tetragonal Ta<sub>8</sub>AsS (P4mm)
functional: ML-r2SCAN
predicted energy band gap: 0.00 eV

orthorhombic Ti<sub>3</sub>CaO (Cmcm)
functional: ML-r2SCAN
E<sub>form</sub>: -1.04 eV/atom

FrAsO3 (P21/c), interstitial Fr
functional: ML-DD-RSH-CAM
remark: further charges may be stable
(1+/0) donor level above the valence band: 6.86 eV

orthorhombic Pd<sub>2</sub>As<sub>3</sub> (Pmmn), (001) face
functional: ML-RPBE
RPBE-calculated nitrogen adsorption energy ΔE_N*: 1.63 eV

orthorhombic ScZrAuMn (Pmm2)
functional: ML-r2SCAN
predicted energy band gap: 0.00 eV

tetragonal YRuRhSi<sub>2</sub> (I-4m2), (100) face
functional: ML-r2SCAN
work function φ: 4.17 eV

Fm-3m sodium iodide (110) on top of P4<sub>2</sub>/nmc hafnium oxide (100), coincidence cell 2
functional: ML-r²SCAN+rVV10
remark: this method failed a lab check
ideal work of separation (W<sub>sep</sub>): 0.70 J m-2

hexagonal Al (P6/mmm), dilute Pd solute
functional: ML-r2SCAN
ΔH<sub>sol</sub> (elemental solute reference): -1.48 eV